Estimates, from a fitted model

# ML-estimated thermal conductivity [W/(cm K)]; ML-estimated heat of formation [eV/atom]; ML-estimated melting point T_m [kelvin]
Cu3RhS3.97Se0.03 | 0.0308, -0.35, 1200
HoCuCl2O | 0.0117, -2.30, 1100
AuAs2 | 0.150, -0.02, 890
YCoSb | 0.0245, -0.76, 1700
TlCu9Te5 | 0.0064, -0.14, 1100
thallic bromide (TlBr3) | 0.00433, -0.58, 430
Cr1.3Ga0.7O3 | 0.073, -2.37, 2400
YTiNi4 | 0.159, -0.46, 1500